Surrogate-model predictions for materials that may not exist

With ML-DFT-r2SCAN, we obtain for Mg4Ge2Ga5 (space group P2/m) a lowest plasma frequency ω_p of 6.11 eV. Calculations on ScZr2In (space group R-3m) with ML-DFT-r2SCAN yield a volume of 22.8 Å3/atom.